At the ML-r²SCAN+rVV10 level, ordered GaAs0.8P0.2 (space group P21) shows a hole effective mass mp* of 0.4 m₀.
According to ML-r²SCAN, WCa3O6 (space group C2/m) has an enthalpy of formation of -3.0 eV atom⁻¹.
According to ML-r²SCAN+rVV10 with HSE06 band edges, monolayer PtSe2 on VTe2 (remark: this method failed a lab check) has a ΦBn of 0.8 eV.
According to ML-r²SCAN, a dilute Si solute in Sn (space group I41/amd) has a dissolution energy from the elemental solute of 0.9 eV.
At the ML-r²SCAN+rVV10 level, P-3m1 HfSe2(0001) on I4/mmm K2MgH4(001) (remark: this method failed a lab check) shows a work of separation per unit area of 0.2 J/m^2.
According to ML-r²SCAN, a Ta2RaO6(2 0 1) slab (space group Pbam) has a specific surface energy of 0.9 J/m^2.
According to ML-r²SCAN, the Tl impurity in Cu at T = 700 K has a free energy of grain boundary segregation of -0.7 eV.
According to ML-r²SCAN, Nb6SrO16 (space group I4) has an ε_elec from r2SCAN of 5.5.
According to ML-r²SCAN, a HfLa2O4(0 1 0) slab (space group Pmm2) has a work function Φ of 2.6 eV.
According to ML-r²SCAN and r²SCAN+rVV10, BaYCuTe2Se (space group Cm) has an ε(0) of 15.
According to ML-r²SCAN, a Zn5Ni6La3(1 0 0) slab (space group Immm) has a work function Φ of 3.4 eV.
At the ML-r²SCAN+rVV10 level, a-W4As23Te73 (remark: a learned potential made the glass) shows a ΔEf of 0.1 eV atom⁻¹.